Output of a DFT surrogate for materials that may not exist.

Calculations on CaMg3Mn10InO15 (space group P-1) with ML-r2SCAN+U yield a largest atom-resolved magnetic moment of 4.3 Bohr magnetons.

With ML-r2SCAN+rVV10, we obtain for GaCu2S3 (space group Cc, monoclinic) a largest atom-resolved magnetic moment of 0.164 Bohr magnetons.

With ML-r2SCAN+U, we obtain for FeSnO4H (space group Pm, monoclinic) a largest atom-resolved magnetic moment of 4.0 Bohr magnetons.

Calculations on ReSc3B7 (space group Cmcm, orthorhombic) with ML-DFT (r2SCAN) yield a largest atom-resolved magnetic moment of 0.148 Bohr magnetons.

With ML-DFT (r2SCAN), we obtain for Ni2Fe10Al2Mn3 (space group Cmc2_1, orthorhombic) a largest atom-resolved magnetic moment of 3.43 Bohr magnetons.

Calculations on Mn3IF5 (space group Cm, monoclinic) with ML-r2SCANh yield a largest atom-resolved magnetic moment of 4.3 Bohr magnetons.

With ML-DFT (r2SCAN), we obtain for Mo10Ti3TlS26 (space group P2/m, monoclinic) a largest atom-resolved magnetic moment of 0.222 Bohr magnetons.

Calculations on Ir4Sn9NiAl9Ti (space group P4/mmm, tetragonal) with ML-DFT (r2SCAN) yield a largest atom-resolved magnetic moment of 0.87 Bohr magnetons.

With ML-r2SCAN0, we obtain for PdNi7In7Al7Br44 (space group Fmmm, orthorhombic) a largest atom-resolved magnetic moment of 1.57 Bohr magnetons.

Calculations on CoHoO (space group P4_2/mmc, tetragonal) with ML-DFT (r2SCAN) (remark: 4f moments left out) yield a largest atom-resolved magnetic moment of 1.58 Bohr magnetons.

Calculations on CoRa2Ge2O7 (space group C2/c, monoclinic) with ML-r2SCAN+U yield a largest atom-resolved magnetic moment of 2.53 Bohr magnetons.

Calculations on Ra4ZnScRuMoO12 (space group Pmmn) with ML-HSE06+D3 yield a largest atom-resolved magnetic moment of 1.56 Bohr magnetons.